formula  space group  case  theory  remark  result
cesium sodium thorium selenide (Cs3NaTh2Se6)  C2/m  -  ML-r²SCAN+rVV10  -  estimated band gap 2.64 eV
strontium titanium niobium oxide (Sr3TiNb4O15)  Pc  -  ML-r2SCAN meta-GGA  -  bulk modulus 129 GPa
NaBe4SbTe7(10-10) surface  P6_3mc  from the bulk band edges  ML-HSE06 hybrid DFT  -  ionization energy 5.21 eV
amorphous Ta63As22Y15 oxynitride with 40% N  -  -  ML-r2SCAN meta-GGA  a learned potential made the glass  estimated gap with tail states 2.50 eV
Na(110)/Li3PO4(010) (lithiophosphate type)  -  -  ML-r²SCAN+rVV10  this method failed a lab check  work of separation 0.25 J/m²
non-crystalline Zr–Se–S (17 at.% Zr, 50 at.% Se and 33 at.% S)  -  -  ML-r²SCAN+rVV10  a learned potential made the glass  formation energy -0.51 eV/atom
cubic PdCu3(110) deposited on trigonal Ba3MgNb2O9(11-20)  -  -  ML-r²SCAN+rVV10 with HSE06 band edges  this method failed a lab check  electron barrier 0.69 eV
NiSi/H-terminated diamond(110)  -  -  ML-r²SCAN with HSE06 band edges  this method failed a lab check  electron barrier 4.91 eV
La5Zr10Si4C5N6  Imm2  -  ML-r2SCAN meta-GGA  -  bulk modulus 151 GPa
potassium scandium molybdenum oxide (KScMo2O8)  C2/c  -  ML-r2SCAN meta-GGA  -  hole mass 5.1 m_e
calcium neodymium niobium oxide (Ca2NdNbO6)  P2_1/c  Nb-on-Ca antisite defect (NbCa), under the most favorable growth conditions for the defect  ML-r²SCAN with HSE06 band edges  further charges may be stable  formation energy with Fermi level in mid gap -2.39 eV
magnesium manganese gallium selenide (MgMnGa4Se8)  P-4  Ga diffusion via vacancies, ion charge: 2, path: the easiest  ML-HSE06 on a learned potential's paths  -  migration barrier 1.20 eV